# Estimates from a network trained on simulations for real and hypothetical materials (not simulated directly)

lanthanum oxyselenide [P-3m1], point defect Mg_La
functional: ML-r2SCAN with HSE06 band edges
remark: further charges may be stable
(-/0) charge transition level above the VBM: 0.36 eV

BaSn2O3 [C2/c], point defect In_Sn
functional: ML-r2SCAN with HSE06 band edges
remark: further charges may be stable
(-/0) charge transition level above the VBM: 0.56 eV

CdCu6Ge2S8 [Pbcm], point defect Ge_Cu
functional: ML-DFT-HSE06
remark: further charges may be stable
(-/0) charge transition level above the VBM: 1.31 eV

ZnInAsTe [R3m], Sb on Te's site
functional: ML-DFT-HSE06
remark: further charges may be stable
(-/0) charge transition level above the VBM: 0.04 eV

Sr2ZnN2 [I4/mmm], Li on Zn's site
functional: ML-r2SCAN with HSE06 band edges
remark: further charges may be stable
(-/0) charge transition level above the VBM: 0.26 eV

Cd4SeS3 [R3m], point defect P_S
functional: ML-r2SCAN+rVV10 with HSE06 band edges
remark: further charges may be stable
(-/0) charge transition level above the VBM: 0.54 eV

ZnAlSbTe [Pmn21], point defect Te_i
functional: ML-r2SCAN+rVV10 with HSE06 band edges
remark: further charges may be stable
(-/0) charge transition level above the VBM: 1.33 eV

ZnAl2GeN4 [I-42m], point defect C_N
functional: ML-DFT-HSE06
remark: further charges may be stable
(-/0) charge transition level above the VBM: 1.71 eV

Ca4TiN4 [P-1], point defect Al_Ti
functional: ML-DFT-HSE06
remark: further charges may be stable
(-/0) charge transition level above the VBM: 0.60 eV

CsPrCdSe3 [Cmcm], point defect N_Se
functional: ML-r2SCAN+rVV10 with HSE06 band edges
remark: further charges may be stable; 4f levels left out
(-/0) charge transition level above the VBM: 0.65 eV

MgAs4 [P41212], point defect Ge_As
functional: ML-DD-RSH-CAM
remark: further charges may be stable
(-/0) charge transition level above the VBM: 0.18 eV

PuCuGe3F14 [R-3m], point defect V_F
functional: ML-DD-RSH-CAM
remark: further charges may be stable
(-/0) charge transition level above the VBM: 3.47 eV

CdZn3Se4 [Amm2], point defect V_Zn
functional: ML-r2SCAN with HSE06 band edges
remark: further charges may be stable
(-/0) charge transition level above the VBM: 0.56 eV

AgCd2GaS4 [I-42m], point defect Si_Ga
functional: ML-r2SCAN+rVV10 with HSE06 band edges
remark: further charges may be stable
(-/0) charge transition level above the VBM: 2.36 eV

Be2SnSiAs4 [I-4], point defect Li_Be
functional: ML-r2SCAN with HSE06 band edges
remark: further charges may be stable
(-/0) charge transition level above the VBM: 0.03 eV

LaV3O9 [P21/m], point defect Co_V
functional: ML-DFT-HSE06
remark: further charges may be stable
(-/0) charge transition level above the VBM: 1.71 eV

BeIn2P2 [P63/mmc], C on P's site
functional: ML-r2SCAN with HSE06 band edges
remark: further charges may be stable
(-/0) charge transition level above the VBM: 0.00 eV

Ti3O3N2 [Cmcm], point defect Ga_Ti
functional: ML-DFT-HSE06
remark: further charges may be stable
(-/0) charge transition level above the VBM: 0.34 eV

Ba2Mn2O5 [I41/amd], point defect La_Mn
functional: ML-r2SCAN with HSE06 band edges
remark: further charges may be stable
(-/0) charge transition level above the VBM: 1.95 eV

ZnS [Cmcm], S vacancy
functional: ML-DD-RSH-CAM
remark: further charges may be stable
(-/0) charge transition level above the VBM: 2.98 eV

In10CoNi2SbS13 [C2/c], point defect Co_Ni
functional: ML-r2SCAN with HSE06 band edges
remark: further charges may be stable
(-/0) charge transition level above the VBM: 1.18 eV

ScTl2InGe2S6 [P21/m], Ge vacancy
functional: ML-DFT-HSE06
remark: further charges may be stable
(-/0) charge transition level above the VBM: 0.04 eV

Y(CN2)F [Cmcm], point defect F_i
functional: ML-r2SCAN with HSE06 band edges
remark: further charges may be stable
(-/0) charge transition level above the VBM: 0.96 eV

Ba2BiSbO6 [C2/m], N on O's site
functional: ML-DD-RSH-CAM
remark: further charges may be stable
(-/0) charge transition level above the VBM: 1.05 eV

Ag2MgSiTe4 [I-42m], point defect Zr_Si
functional: ML-r2SCAN+rVV10 with HSE06 band edges
remark: further charges may be stable
(-/0) charge transition level above the VBM: 1.33 eV

CuMg2AlSe4 [Pmn21], Mg vacancy
functional: ML-DD-RSH-CAM
remark: further charges may be stable
(-/0) charge transition level above the VBM: 1.35 eV

CdC4N2H4Cl2 [C2/m], point defect V_C
functional: ML-r2SCAN+rVV10 with HSE06 band edges
remark: further charges may be stable
(-/0) charge transition level above the VBM: 3.40 eV

CsAl6O2N5 [I-42m], interstitial O
functional: ML-r2SCAN with HSE06 band edges
remark: further charges may be stable
(-/0) charge transition level above the VBM: 2.41 eV

strontium gallate [P21/c], point defect Tb_Sr
functional: ML-r2SCAN with HSE06 band edges
remark: further charges may be stable; 4f levels left out
(-/0) charge transition level above the VBM: 4.62 eV

potassium cadmium fluoride [Pnma], point defect Cd_F
functional: ML-DD-RSH-CAM
remark: further charges may be stable
(-/0) charge transition level above the VBM: 7.75 eV

Ca6Pd5O15 [C2], point defect F_O
functional: ML-DFT-HSE06
remark: further charges may be stable
(-/0) charge transition level above the VBM: 1.68 eV

Sr8Be3ZnSb8 [P2/m], point defect V_Sr
functional: ML-r2SCAN+rVV10 with HSE06 band edges
remark: further charges may be stable
(-/0) charge transition level above the VBM: 0.00 eV